Approximate values from a learned model.

We ran ML-HSE06 on lithium nickel borate (LiNiBO3) (P-6) and found that its ε_inf is 3.12. We ran ML-r2SCAN on YO2 (Pmc21) and found that its ε_inf is 3.94. When GeAs2O7 (P21/c) is calculated with ML-r2SCAN, the ε_inf is 3.06. When Ba2Ti2Ag3SF13 (R-3) is calculated with ML-HSE06, the ε_inf is 2.97. We ran ML-HSE06 on MnCoZrF7 (P1) and found that its ε_inf is 2.27. When VCr5O5F8 (P-1) is calculated with ML-r2SCAN+U and HSE06, the ε_inf is 3.58. We ran ML-r2SCAN on Ba7SrLi2Sn8O17 (P1) and found that its ε_inf is 5.00. When Sc3In4Sb3S10O3 (P63mc) is calculated with ML-r2SCAN and r2SCAN+rVV10, the ε_inf is 9.1. We ran ML-r2SCAN and HSE06 on Sr2BiCu2AlO7 (Ima2) and found that its ε_inf is 4.34. When KAg3Cd(CN)6 (P312) is calculated with ML-r2SCAN, the ε_inf is 2.87. When ScAl6InBi2P4O25 (C2221) is calculated with ML-r2SCAN, the ε_inf is 3.39. When Lu4Mg3Te3Pb14O32 (P21/c) is calculated with ML-r2SCAN, the electronic dielectric permittivity εel (r2SCAN meta-GGA) is 5.25.